# Estimates from a network trained on simulations for materials that may not exist (not first-principles results)

P63/mmc Zn(0001) on R-3 La4Ti3O12(0001) / ML-r2SCAN+rVV10 with HSE06 band edges (remark: this method failed a lab check) / Ec − EF at the interface: 0.75 eV
tetragonal NbAs(001)/half-Heusler ZrCoBi(110) / ML-r2SCAN+rVV10 with HSE06 band edges (remark: this method failed a lab check) / Ec − EF at the interface: 0.51 eV
P-31m Ta2N(10-10) on C2/c LaNbO4(010) / ML-r2SCAN+rVV10 with HSE06 band edges (remark: this method failed a lab check) / Ec − EF at the interface: 0.77 eV
Pm-3m NbIr3(110) on I4mm BaSrTi2O6(100) [perovskite (110)] / ML-r2SCAN+rVV10 with HSE06 band edges (remark: this method failed a lab check) / Ec − EF at the interface: 0.28 eV
orthorhombic PtSi(100)/orthorhombic Ag2SO4(001) / ML-r2SCAN+rVV10 with HSE06 band edges (remark: this method failed a lab check) / Ec − EF at the interface: 1.25 eV
tetragonal V5Si3(100)/fluorite CaF2(111) / ML-r2SCAN+rVV10 with HSE06 band edges (remark: this method failed a lab check) / Ec − EF at the interface: 2.26 eV
Pmmn Cu3Ge(100) on Fm-3m NaH(100), fit 2 / ML-r2SCAN+rVV10 with HSE06 band edges (remark: this method failed a lab check) / Ec − EF at the interface: 2.35 eV
monoclinic Ni3Sn4(001)/orthorhombic SrHfO3(010), fit 2 / ML-r2SCAN+rVV10 with HSE06 band edges (remark: this method failed a lab check) / Ec − EF at the interface: 2.14 eV
P213 CoSi(100) on P4/nmm BaHfN2(001) / ML-r2SCAN+rVV10 with HSE06 band edges (remark: this method failed a lab check) / Ec − EF at the interface: 0.85 eV
I41md NbP(101) on P63mc GaN(10-10) / ML-r2SCAN+rVV10 with HSE06 band edges (remark: this method failed a lab check) / Ec − EF at the interface: 0.94 eV
hexagonal MoC(10-10)/tetragonal Cu2ZnSiTe4(103), fit 3 / ML-r2SCAN+rVV10 with HSE06 band edges (remark: this method failed a lab check) / Ec − EF at the interface: 0.58 eV
hexagonal WB2(0001)/cubic ScF3(100), fit 2 / ML-r2SCAN+rVV10 with HSE06 band edges (remark: this method failed a lab check) / Ec − EF at the interface: 2.05 eV
pyrite-type CuS2(100)/skutterudite CoSb3(110) / ML-r2SCAN+rVV10 with HSE06 band edges (remark: this method failed a lab check) / Ec − EF at the interface: 0.71 eV
cubic AuZn(110)/cubic TiNiSn(110) / ML-r2SCAN+rVV10 with HSE06 band edges (remark: this method failed a lab check) / Ec − EF at the interface: 0.03 eV
FeB-type ZrGe(010)/spinel MgIn2S4(100) / ML-r2SCAN+rVV10 with HSE06 band edges (remark: this method failed a lab check) / Ec − EF at the interface: 0.34 eV
Im-3m Ta(110) on Cm B4C(010) / ML-r2SCAN+rVV10 with HSE06 band edges (remark: this method failed a lab check) / Ec − EF at the interface: 2.21 eV
cubic ScAs(100)/tetragonal Cu2HgSiTe4(001) / ML-r2SCAN+rVV10 with HSE06 band edges (remark: this method failed a lab check) / Ec − EF at the interface: 0.31 eV
hexagonal NbN(10-10)/rhombohedral InF3(0001) / ML-r2SCAN+rVV10 with HSE06 band edges (remark: this method failed a lab check) / Ec − EF at the interface: 1.54 eV
fcc Pd(100)/cubic Na2Se(111), fit 2 / ML-r2SCAN+rVV10 with HSE06 band edges (remark: this method failed a lab check) / Ec − EF at the interface: 0.51 eV
rutile IrO2(100)/SiO2(110) [I-42d] / ML-r2SCAN+rVV10 with HSE06 band edges (remark: this method failed a lab check) / Ec − EF at the interface: 4.40 eV
rhombohedral Sb(01-15)/spinel ZnAl2S4(100) / ML-r2SCAN+rVV10 with HSE06 band edges (remark: this method failed a lab check) / Ec − EF at the interface: 0.83 eV
cubic ScPd3(110)/cubic InP(110) / ML-r2SCAN+rVV10 with HSE06 band edges (remark: this method failed a lab check) / Ec − EF at the interface: 0.51 eV
Im-3m Cr(110) on P-4m2 InGaP2(100) [zincblende (110)] / ML-r2SCAN+rVV10 with HSE06 band edges (remark: this method failed a lab check) / Ec − EF at the interface: 0.49 eV
P4/mmm CuAu(001) on Fm-3m Li2O(111) / ML-r2SCAN+rVV10 with HSE06 band edges (remark: this method failed a lab check) / Ec − EF at the interface: 3.44 eV